Output of a DFT surrogate for known or invented materials (not first-principles results)

- monoclinic Mg6WN8Se in Pm, antisite nitrogen on the magnesium sublattice, defect formation energy minimized over growth conditions: ML-r2SCAN with HSE06 band edges (remark: further charges may be stable) formation energy with Fermi level in mid gap 5.5 eV
- In2Si2O7/1L-WSe2: ML-r2SCAN with hybrid band edges (remark: a learned potential made the glass; this method failed a lab check) electron barrier -0.5 eV
- PbTiO3/Pb0.5Sr0.5SnO3 interface, coherently strained to (001)-oriented GdInO3: an ML model of a dielectric-dependent hybrid + SOC (remark: this method failed a lab check) hole barrier from the first layer into the second 0.6 eV
- Pnma YF3(111) on F-43m AlAs(110): ML-r2SCAN+rVV10 (remark: this method failed a lab check) work of separation 1.0 J/m²
- AlGaN2(10-10) contacted by Ti4P3: ML-r2SCAN with HSE06 band edges (remark: this method failed a lab check) electron barrier 1.6 eV
- rhombohedral Li5ICl4 in R-3m: ML-DFT (r2SCAN) shear modulus 19 GPa
- orthorhombic LaPd5Ge2 in Immm: ML-DFT (r2SCAN) bulk modulus 133 GPa
- cubic Dy3Ag3P4 in I-43d: ML-DFT (r2SCAN) mean electron effective mass 0.5 electron masses
- orthorhombic Mo3Se5S in Cmc2_1: ML-HSE06+D3 formation energy -0.8 eV per atom
- monoclinic SrZn(TeO3)2 in C2/c: ML-r2SCAN+rVV10 hole mass 4 m_e
- amorphous Ge48S52: ML-r2SCAN+D3 (remark: a learned potential made the glass) formation energy -0.2 eV/atom
- crystalline V3Al–Al2O3 interface, interfacial oxygen 2 nm⁻²: ML-DFT (r2SCAN) (remark: a learned potential made the glass) unrelaxed work of separation 2.5 J/m²
- RbMgBO3 in C2/m, (201) surface, from the bulk band edges: ML-DFT (r2SCAN) ionization potential 5.0 eV
- orthorhombic K3AgSn4 in Pmmn: ML-DFT (r2SCAN) hole mass 0.5 m_e
- amorphous Zr36.5B2.3O30.6N30.6: ML-r2SCAN+rVV10 (remark: a learned potential made the glass) formation energy -2.6 eV/atom
- trigonal CaMg2As2(0001)/antifluorite Li2O(111), lattice match 2: ML-r2SCAN+rVV10 with HSE06 band edges valence offset (film less substrate) 2.9 eV